Estimated by a model fitted to DFT

bulk hexagonal BN, Ge on B's site next to a vacancy of B / ML-estimated HSE06 / binding energy (positive if they attract) (Ge_B(0) + v_B(-1) → Ge_B–v_B(-1)) 2.81 eV
β-Ga2O3, In at a site normally held by Ga as a nearest neighbour of Ga occupying one O site / estimated HSE06 / pair binding energy for a Fermi level at the conduction band's bottom 0.11 eV